Calculated results with some random noise added

4H-SiC in P63mc, interstitial N next to interstitial N
functional: approximate HSE06
remark: the host may rearrange around N_i–N_i(+2); N_i can rearrange into a lower defect
pair binding energy for a Fermi level at the valence band's top: 3.83 eV

o-HfO2 in Pca21, O vacancy beside Al in place of one Hf atom
functional: approximate HSE06
defect-pair binding energy for Al_Hf(0) + v_O(+2) → Al_Hf–v_O(+2): 1.27 eV

wurtzite GaN in P63mc, F on the N sublattice and Sc occupying one Ga site side by side
functional: approximate HSE06
binding energy of the neutral pair: 0.56 eV

alpha-Al2O3 in R-3c, Mg_Al-V_Al complex
functional: approximate HSE06
remark: Mg_Al–v_Al can rearrange into a lower defect; v_Al can rearrange into a lower defect
association energy for Mg_Al(-1) + v_Al(-1) → Mg_Al–v_Al(-2): -0.25 eV

cubic Y2O3, Al in place of one Y atom next to Ca replacing an Y atom
functional: approximate HSE06
energy released by the reaction Al_Y(0) + Ca_Y(-1) → Al_Y–Ca_Y(-1): 0.47 eV

α-quartz SiO2, nearest-neighbour pair of Mg occupying one Si site and substitutional C on the Si site
functional: approximate HSE06
remark: C_Si–Mg_Si can rearrange into a lower defect; some electrons of C_Si(-2) may be the host's own; the host may rearrange around C_Si(-2)
equilibrium binding energy at the conduction band's bottom: 0.14 eV

HfSiO4 in I41/amd, La on Hf's site next to Ti on Hf's site
functional: approximate HSE06
stabilization energy of the pair in La_Hf(-1) + Ti_Hf(-1) → La_Hf–Ti_Hf(-2): -0.2 eV

SiGe, ordered as zinc blende (the real alloy is random), nearest-neighbor pair of a missing Ge atom and As in place of one Si atom
functional: approximate HSE06
remark: As_Si–v_Ge(-2) can rearrange into a lower defect; v_Ge(-3) can rearrange into a lower defect
reaction energy gain for As_Si(+1) + v_Ge(-3) → As_Si–v_Ge(-2): 1.91 eV